Machine-learning estimates, not calculations

[ML-HSE06] β-Ga2O3, nearest-neighbor Zr_Ga–Cd_Ga pair: pair binding energy (positive if bound) for (Cd_Ga-Zr_Ga) (q = +1) formed from Cd_Ga (q = 0) + Zr_Ga (q = +1) = 0.18 eV
[surrogate HSE06] monoclinic HfO2, nearest-neighbor Cr_i–F_O pair: pair binding energy (positive if bound) for (F_O-Cr_i) (q = +3) formed from F_O (q = +1) + Cr_i (q = +2) = -0.41 eV
[ML-predicted HSE06] rutile GeO2, nearest-neighbor N_i–Mg_Ge pair (remark: shallow levels aren't counted): acceptor ionization energy (0/−1) = 1.96 eV
[ML-r2SCAN] AlAs (No. 216), vacancy-assisted diffusion of substitutional bromine on arsenic sites, zinc-blende, q=+1: migration barrier = 2.69 eV